Neural-network predictions (not first-principles results):

The Ag–Ba antisite pair in hexagonal AgBaP in P-6m2 (charge: 0) was studied in ML-r²SCAN, where its energy to exchange two nearby atoms equals 3.68 eV.